Estimated by a model fitted to DFT

Compound	Symmetry	Case	Functional	Result
4H-SiC	P63mc	complex of a vacant C site and a single Cd atom replacing Si at nearest-neighbour separation	surrogate HSE06	binding energy (positive if they attract) (Cd_Si(-2) + v_C(+2) → Cd_Si–v_C(0)) 3.94 eV
wurtzite GaN	P63mc	interstitial hydrogen paired with a sodium interstitial	ML-HSE06	binding energy, neutral complex from neutral partners 1.66 eV
monoclinic HfO2	-	As on O's site next to Ba on Hf's site	ML-HSE06	complex binding energy, As_O(+3) + Ba_Hf(-2) → As_O–Ba_Hf(+1) 2.9 eV